Surrogate-model predictions

When Fm-3m LiCl(100) on P21 Te2O5(001) is calculated with ML-predicted r²SCAN+rVV10, the work of separation (WoS) is 0.39 J m-2.

When Pm-3m HoTl(100) on Pm-3m LaMg(100) is calculated with ML-predicted r²SCAN+rVV10, the work of separation (WoS) is 2.04 J m-2.

When hexagonal V2AlC(0001) with a B20 PdGa(100) overlayer is calculated with ML-predicted r²SCAN+rVV10, the work of separation (WoS) is 3.81 J m-2.

When trigonal AgScSe2(10-10) with a hexagonal Hf2S(10-10) overlayer is calculated with ML-predicted r²SCAN+rVV10 (remark: this method failed a lab check: work of separation), the work of separation (WoS) is 1.76 J m-2.

We ran ML-predicted r²SCAN+rVV10 on α-V2C(010) with a B2 YAg(111) overlayer and found that its work of separation (WoS) is 3.11 J m-2.

We ran ML-predicted r²SCAN+rVV10 on monoclinic Zn3Mo2O9(101) with a hexagonal CdS(11-20) overlayer and found that its work of separation (WoS) is 0.47 J m-2.

We ran ML-predicted r²SCAN+rVV10 on hexagonal TaB2(0001) with a cubic AcH2(111) overlayer and found that its work of separation (WoS) is 2.55 J m-2.

We ran ML-predicted r²SCAN+rVV10 on cubic GeTe(111) with a hexagonal Tc(0001) overlayer (remark: this method failed a lab check: work of separation) and found that its work of separation (WoS) is 2.37 J m-2.

When the interface between Sn(100) and B-ended CuAl2-type Mo2B(001) is calculated with ML-predicted r²SCAN+rVV10 (remark: this method has passed no lab check, and failed one on pairs that react), the interfacial cleavage energy is 1.87 J m-2.

We ran ML-predicted r²SCAN+rVV10 on hexagonal GaN(11-20) with a hexagonal Mg(10-10) overlayer (remark: this method failed a lab check: work of separation) and found that its work of separation (WoS) is 1.71 J m-2.

When hexagonal CdSe(10-10) with an orthorhombic Nb3B4(101) overlayer is calculated with ML-predicted r²SCAN+rVV10 (remark: this method failed a lab check: work of separation), the work of separation (WoS) is 1.78 J m-2.

When cubic BaMoO3(100) with a tetragonal WSi2(101) overlayer is calculated with ML-predicted r²SCAN+rVV10, the work of separation (WoS) is 2.16 J m-2.

We ran ML-predicted r²SCAN+rVV10 on P4/mbm Nb3B2(110) on Pm-3m LaMg(110) and found that its work of separation (WoS) is 3.15 J m-2.

We ran ML-predicted r²SCAN+rVV10 on monoclinic Pt3Si(110) with a hexagonal Ho(0001) overlayer and found that its work of separation (WoS) is 4.4 J m-2.

When trigonal MgBe2N2(10-11) with a rock-salt TbTe(100) overlayer is calculated with ML-predicted r²SCAN+rVV10 (remark: this method failed a lab check: work of separation), the work of separation (WoS) is 0.44 J m-2.

We ran ML-predicted r²SCAN+rVV10 on hexagonal CaAgAs(10-10) with a cubic RuAl(110) overlayer (remark: this method failed a lab check: work of separation) and found that its work of separation (WoS) is 2.43 J m-2.

When the interface between Cu3Au(111) and Mo-ended CuAl2-type Mo2B(001) is calculated with ML-predicted r²SCAN+rVV10 (remark: this method has passed no lab check, and failed one on pairs that react), the interfacial cleavage energy is 3.86 J m-2.

When L12 VIr3(100) with an orthorhombic SrRuO3(010) overlayer is calculated with ML-predicted r²SCAN+rVV10, the work of separation (WoS) is 4.78 J m-2.

When rhombohedral NdAlO3(11-20) with a cubic Nb3Ge(100) overlayer is calculated with ML-predicted r²SCAN+rVV10 (remark: this method failed a lab check: work of separation), the work of separation (WoS) is 2.16 J m-2.

We ran ML-predicted r²SCAN+rVV10 on Im-3m W(110) on Fm-3m TaN(100) and found that its work of separation (WoS) is 4.09 J m-2.

We ran ML-predicted r²SCAN+rVV10 on tetragonal Ta5Ge3(110) with an orthorhombic W2C(010) overlayer and found that its work of separation (WoS) is 5.46 J m-2.

When cubic BAs(100) with a bcc V(100) overlayer is calculated with ML-predicted r²SCAN+rVV10 (remark: this method failed a lab check: work of separation), the work of separation (WoS) is 3.8 J m-2.

We ran ML-predicted r²SCAN+rVV10 on L10 MnPt(101) with a cubic ZrN(100) overlayer and found that its work of separation (WoS) is 2.23 J m-2.

We ran ML-predicted r²SCAN+rVV10 on fcc Rh(110) with an anti-ThCr2Si2-type Gd2BiO2(103) overlayer and found that its work of separation (WoS) is 2.4 J m-2.